These notes report only estimates from a machine-learned model of what the named methods would give, not calculations or measurements. Some random noise has been added.

ML-r2SCAN predicts the dopant segregation energy (best interface site relative to the semiconductor interior, negative if the interface is preferred) for one Mg atom in place of a host Ge atom at the plane of contact between NiSi and Ge(110) (remark: an idealized interface) to be -1.7 eV.
For the relaxed separation energy per unit area for the In(101)/ZrSi2(001) (C49 structure) interface with C at an areal density of 7.3 nm^-2 (remark: not checked against measurements), the ML-r2SCAN value is about 0.77 J/m2.
With ML-r2SCAN, the relaxed adhesion energy (work per area to split the interface, minimized over which surface keeps the impurity) for TiN(001)/WSi2(001) (molybdenum disilicide structure) with H at a coverage of 1/3 ML between film and substrate (remark: not checked against measurements) is 0.7 J/m².
Our ML-HSE06 estimate of the neutral-pair binding energy for C at a site normally held by Se in the first coordination shell of a single Zn adatom in monolayer WSe2 is 2.57 eV.
ML-HSE06 puts the neutral-state binding energy for the B_Si substitutional defect next to the Pt interstitial in Si at about 1.5 eV.
Estimated best-site segregation energy (interface minus semiconductor interior) for an interface between ZrSi2 and Ge(111) containing one Al atom in place of a host Ge atom (remark: an idealized interface) (ML-r2SCAN): -0.68 eV.
We consider one Ba atom in place of a host Si atom next to the Re-on-Si substitution in silicon, for which the ML-HSE06 neutral-pair binding energy (positive when the pair is more stable than its separate neutral parts) is 2.70 eV.
Method: ML-HSE06; property: neutral complex binding energy; structure: a defect pair in HfO2 (Pca21) with the P_Hf substitutional defect next to one Na atom in place of a host Hf atom; value: about 5.7 eV.
We report the ML-HSE06 total complex binding energy (summed formation energies of the neutral constituents minus that of the neutral cluster) for the C2SV complex in germanium as about 2.4 eV.
Note that the ML-HSE06 interstitial detachment energy (cost of moving the added interstitial far from the cluster, all species neutral) for the defect in Si made by adding a single Sc interstitial to a vacancy decorated with four Sb on adjacent substitutional sites is 1.8 eV.
Here the work of adhesion (energy per area to part the interface into relaxed surfaces, leaving the impurity where the energy is lower) for the Rh(111)-on-LiTaO3(10-10) (lithium niobate structure) interface carrying F at a dose of 7.1e14 cm^-2 (remark: not checked against measurements) is given by ML-r2SCAN as 1.3 J/m2.
The ML-HSE06 prediction for the stepwise interstitial binding energy of the vanadium interstitial added to a monovacancy with one Be substituted in its first shell in Si (remark: all defects neutral) is 3.6 eV.
Within the ML-r2SCAN approximation, the minimum segregation energy (interface minus semiconductor interior, at the most favourable site) for the Al_i defect at the interface of amorphous Nb2O5 on Si(001) (remark: an idealized interface; a learned potential made the glass) takes the value -3.2 eV.
Modelling an overlayer of Nb(110) on La2O3(0001) (A-type sesquioxide structure) with an amount of Al equivalent to 0.17 ML at the buried interface (remark: this method failed a lab check: a work of adhesion's change between two substrates) with ML-r2SCAN+rVV10, one finds that the relaxed separation work (lower of the values for leaving the impurity on the film or on the substrate) is 1.7 J/m2.
